hexagonal titanium gallium arsenide (Ti2GaAs) (space group P6_3/mmc), (20-21) surface by ML-RPBE => RPBE adsorption energy of H -0.5 eV
triclinic ruthenium aluminum silicide (Ru3Al2Si3) (space group P-1), substitutional vanadium impurity at the Al site, at the allowed chemical potentials that minimize its formation energy by ML-r2SCAN with HSE06 band edges (remark: further charges may be stable) => formation energy with the Fermi level at midgap 1.1 eV
pyrite PtN2, V_Pt defect by ML-HSE06 hybrid DFT (remark: further charges may be stable) => ε(0/1-) − E_v 1.1 eV
Zn2P2O7 (space group C2/m), (010) surface, from the bulk band edges by ML-r2SCAN meta-GGA => VBM depth below vacuum 7.2 eV
rhombohedral rubidium yttrium sulfide (RbYS2) (space group R-3m) by ML-HSE06 hybrid DFT => ε_∞ 4.3
BiAgSe2 (space group Pnma), (201) surface, from the bulk band edges by ML-HSE06 hybrid DFT => VBM depth below vacuum 5.6 eV
tetragonal lanthanum silver oxide (LaAgO2) (space group I-4) by ML-r2SCAN meta-GGA => m_e* 0.7 mₑ
orthorhombic bismuth tin selenide (Bi2Sn3Se6) (space group Pnma), V_Sn^0 defect, tin-rich environment by ML-r2SCAN+rVV10 => E_f 1.3 eV
monoclinic CsInP2S7 (space group C2) by ML-r2SCAN+rVV10 => effective mass of a hole (m*_h) 2.3 mₑ
triclinic barium gallium nitride (Ba3Ga3N5) (space group P-1), (001) surface, from the bulk band edges by ML-r2SCAN meta-GGA => VBM depth below vacuum 2.0 eV
orthorhombic hafnium niobium tungsten carbide (Hf2NbWC4) (space group Pmmn), tungsten–niobium anti-site defect pair, charge: 0 by ML-r2SCAN meta-GGA => formation energy of a close antisite pair -0.1 eV
tetragonal vanadium aluminum boride (VAl3B4) (space group P-4m2) by ML-r2SCAN meta-GGA => rigidity modulus 131 GPa